Surrogate-model predictions

At the ML-predicted r2SCAN+rVV10 level, a Si2N2O(100)/hexagonal MoS2(0001) junction shows a separation work of 0.31 J m-2.

At the ML-predicted r2SCAN+rVV10 level, a Zr2Se(100)/CuSbS2(001) junction (remark: this method failed a lab check: work of separation) shows a separation work of 1.82 J m-2.